Bi₃Ag₉Ta₂F₂₈ (space group R3̄m) was studied in ML-r2SCAN, where its hole effective mass along the c axis equals 20 m₀.
Within ML-r2SCAN, La4Hf2BS4N5 (space group I4/mmm) is found to have a hole effective mass along the c axis of 1.8 m₀.
Cu₂LiSiSbS₅ (space group I4̄2m) was studied in ML-r2SCAN, where its hole effective mass along the c axis equals 1.7 m₀.
Within ML-r²SCAN+rVV10, CaK₂GeCl₆ (space group R3) is found to have a hole effective mass along the c axis of 4 m₀.
Within ML-r2SCAN, Ga₂TmTe₅ (space group Cc) is found to have a hole effective mass along the c axis of 1.2 m₀.
KNpPa2O8 (space group I-4) was studied in ML-r2SCAN, where its hole effective mass along the c axis equals 12 m₀.
Within ML-r²SCAN+rVV10, C₇H₉ClCuN (space group C2/c) is found to have a hole effective mass along the c axis of 5 m₀.
BaCl₂F₈ (space group I4̄) was studied in ML-r2SCAN, where its hole effective mass along the c axis equals 23 m₀.
GeAs₂Se₅ (space group P2₁) was studied in ML-r²SCAN+rVV10, where its hole effective mass along the c axis equals 1.6 m₀.
Within ML-r²SCAN+rVV10, Cs2KBeBi2I2Br9 (space group Cm) is found to have a hole effective mass along the c axis of 1.2 m₀.
Within ML-r2SCAN, InY₂Si₃N₃O₆ (space group P1̄) is found to have a hole effective mass along the c axis of 2.8 m₀.
Mg3Te6O11 (space group P-3m1) was studied in ML-r2SCAN, where its hole effective mass along the c axis equals 6 m₀.
Within ML-r2SCAN, AgTl₆CeCa₄O₁₀ (space group P2) is found to have a hole effective mass along the c axis of 1.8 m₀.
PCl5 (space group Pmmn) was studied in ML-r²SCAN+rVV10, where its hole effective mass along the c axis equals 7 m₀.
Ba2YUS6 (space group P21/c) was studied in ML-r²SCAN+rVV10, where its hole effective mass along the c axis equals 24 m₀.
Al₂CaP₂ (space group P6₃/mmc) was studied in ML-r2SCAN, where its hole effective mass along the c axis equals 0.11 m₀.